Calculated results with some random noise added

We ran approximate HSE06 on Sb at a site normally held by Si as a nearest neighbour of one Zn atom in place of a host Si atom in diamond cubic Si in Fd-3m and found that its location of ε(0/-1) above the valence band edge is -0.2 eV.
When substitutional nitrogen on the oxygen sublattice in rock-salt MgO is calculated with approximate HSE06, the energy of the +1/0 transition above the valence band top is 1.19 eV.
We ran approximate HSE06 on a vacancy of La next to interstitial H in rhombohedral LaAlO3 (remark: the host may rearrange around v_La–H_i(+1); the host may rearrange around v_La–H_i(0)) and found that its ε(+1/0) − E_V is 0.52 eV.
When a complex of Mg in place of one Si atom and a F_i interstitial in alpha-quartz SiO2 is calculated with approximate HSE06 (remark: Mg_Si–F_i(0) can rearrange into a lower defect; Mg_Si–F_i(-1) can rearrange into a lower defect; Mg_Si–F_i can rearrange into a lower defect), the position of the 0/-1 level above the VBM is 1.69 eV.
We ran approximate HSE06 on a single Si vacancy next to P on the C sublattice in 4H-SiC in P63mc (remark: P_C–v_Si(-1) can rearrange into a lower defect; P_C–v_Si can rearrange into a lower defect) and found that its position of the -1/-2 level above the VBM is 2.46 eV.
When Ti at a site normally held by Hf immediately neighbouring an interstitial O atom in polar orthorhombic HfO2 is calculated with approximate HSE06, the position of the +2/0 level above the VBM is 0.95 eV.
We ran approximate HSE06 on the V_Ge-H_i pair in germanium and found that its -2/-3 level, VBM-referenced is 0.48 eV.
When S on As's site next to a vacancy of In in CuAu-I ordered InGaAs2 in P-4m2 (an ordered alloy) is calculated with approximate HSE06, the -1/-2 thermodynamic level (from VBM) is 0.71 eV.
When a nearest-neighbor pair of a V_Sr vacancy and a V_O vacancy in tetragonal SrTiO3 in I4/mcm is calculated with approximate HSE06 (remark: sensitive to the host's soft mode; the perfect host can distort, which the reference lacks; the host may rearrange around v_O–v_Sr(+2)), the thermodynamic charge transition level (+2/0) from the valence band is 0.23 eV.
We ran approximate HSE06 on substitutional Ge on the Al sublattice next to Zn in place of one Al atom in α-Al2O3 in R-3c and found that its transition level above valence band (+2/+1) is 0.01 eV.
When a complex of P on the Si site and an extra, interstitial H atom in orthorhombic Si2N2O is calculated with approximate HSE06 (remark: P_Si–H_i(+2) is lower with its parts further apart), the +2/0 ionization level above the VBM is 2.77 eV.
We ran approximate HSE06 on a complex of B replacing a Ga atom and a Ga atom occupying an As site in ZB GaAs (remark: B_Ga–Ga_As can rearrange into a lower defect; at or just beyond a band edge in HSE06) and found that its +2/+1 ionization level above the VBM is -0.31 eV.
We ran approximate HSE06 on substitutional N on the O site next to Al at a site normally held by Ga in InGaZnO4 in P2/m (an ordered alloy) and found that its 0/-1 ionization level above the VBM is 2.45 eV.
When substitutional tantalum on the hafnium sublattice in HfZrO4 in Pc (an ordered alloy) is calculated with approximate HSE06, the ε(0/-1) referenced to the valence band edge is 5.09 eV.
We ran approximate HSE06 on Al in place of one Si atom next to substitutional N on the O sublattice in HfSiO4 in I41/amd (remark: Al_Si–N_O(+6) has rearranged away from the named sites; Al_Si–N_O(+6) may not be converged; Al_Si–N_O(+4) has rearranged away from the named sites) and found that its +6/+4 ionization level above the VBM is 0.34 eV.
We ran approximate HSE06 on the Zr_Ga substitutional defect in the first coordination shell of Sn substituting for Ga in β-Ga2O3 in C2/m (remark: at or just beyond a band edge in HSE06) and found that its position of the +2/0 level above the VBM is 4.19 eV.